Within ML-r²SCAN, Mg₂NbN₃(113) (space group Ama2, #40) is found to have a VBM depth below vacuum of 4.44 eV.

CsRbCa₂La₂Cl₁₂ (space group P3̄1c, #163) was studied in ML-r²SCAN+rVV10, where its electron effective mass equals 44 mₑ.

Within ML-r²SCAN, Rb₄HfZrU₆O₂₄ (space group P1, #1) is found to have an E_form of -3.21 eV per atom.

Within ML-r²SCAN+U, Zn₆V₃O₁₁ (space group P4/mmm, #123) is found to have a predicted electronic band gap of 0.34 eV.

Migration of the sodium vacancy in sodium orthoantimonate (space group I4̄3m, #217) (ion charge: 1, path: the easiest) was studied in ML-HSE06 on a learned potential's paths, where its E_mig equals 0.33 eV.

Within ML-r²SCAN+rVV10, C₅H₇CdCl₂N₃O₃ (space group P1̄, #2) is found to have an elastic shear modulus of 7.8 GPa.

Within an ML model of the study of adsorption in HSE06+D4 (starting from r²SCAN's structures), Ta₅GaAl₂(100) (space group I4/mcm, #140) is found to have an E_ads(N) from HSE06+D4 of -2.90 eV.

Within ML-r²SCAN+rVV10 with HSE06 band edges, an oxygen-on-arsenic substitution (OAs) in MgIn₂SnAs₄ (space group I4̄2m, #121) (remark: further charges may be stable) is found to have a (0/-1) charge transition level above the VBM of 0.71 eV.

Within ML-r²SCAN, Y₂PdAgAs₂O₂ (space group P4̄m2, #115) is found to have an E_form of -1.93 eV per atom.

scandium(III) sulfide (space group I4₁/amd, #141) was studied in ML-r²SCAN (remark: without LO-TO splitting), where its ω_max(Γ) equals 377 cm^-1.

Within ML-r²SCAN, crystalline W₃Al/a-HfO₂, with 2 O/nm² at the interface (remark: a learned potential made the glass) is found to have a work of separation W_sep without relaxation of 3.11 J m-2.

Within ML-r²SCAN, Ra₂LaTaO₆ (space group Fm3̄m, #225) is found to have an electron effective mass of 0.68 mₑ.

Cu2In3Sn (space group R3m) was studied in ML-r²SCAN, where its intrinsic resistivity at 300 K equals 8.3 μΩ-cm.

Zr2Co2Al (space group P21212) was studied in ML-r²SCAN, quasi-harmonic to first order, where its mean linear thermal expansion coefficient at 300 K from r2SCAN equals 9.0 ×10⁻⁶ K⁻¹.

Sc₃Cu₃Sb₄(310) (space group I4̄3d, #220) was studied in ML-r²SCAN, where its VBM depth below vacuum equals 4.44 eV.

Within an ML model of a learned potential, SiAsS glass (atomic ratio Si:As:S = 7:19:74) is found to have a volumetric mass density of 2.33 g/cm3.

Within ML-r²SCAN, Ta₂Re₂C₃(0001) (space group R3̄m, #166) is found to have a workfunction of 4.78 eV.

LaAsSe glass (atomic ratio La:As:Se = 18:32:50) was studied in ML-r²SCAN+rVV10 (remark: a learned potential made the glass), where its volumetric mass density equals 5.12 g/cm3.

AgP₃S₆ (space group P1, #1) (temperature: 300) was studied in ML-r²SCAN+rVV10, where its directionally averaged lattice thermal conductivity κ_l at 300 K for a monoisotopic composition (Peierls–Boltzmann equation, r2SCAN) equals 1.19 W/(m K).

the InₓGa₁₋ₓAs (x = 0.5)/AlₓGa₁₋ₓSb (x = 0.125) heterojunction grown on InAs(001) was studied in ML-HSE06 with spin–orbit coupling (remark: this method failed a lab check), where its valence band offset E_v(In₀.₅Ga₀.₅As) − E_v(Al₀.₁₂₅Ga₀.₈₇₅Sb) equals -0.39 eV.

Within ML-r²SCAN, Ca₂Fe₁₈Mo₅O₄₄ (space group P1̄, #2) (at 300 K) is found to have a κ_lat without phonon-isotope scattering of 1.97 W/(m K).

Within ML-r²SCAN+rVV10, Y₃Pd₃GaCo₂ (space group Amm2, #38) is found to have a predicted electronic band gap of 0.00 eV.

A chlorine-on-oxygen substitution (ClO) in Mg₃WO₆ (space group R3̄, #148) was studied in ML-HSE (remark: further charges may be stable), where its (+1/0) charge transition level above the VBM equals 3.85 eV.

Within ML-r²SCAN, BaLa₃As₃S (space group P6₃/mmc, #194) is found to have an E_form of -1.94 eV per atom.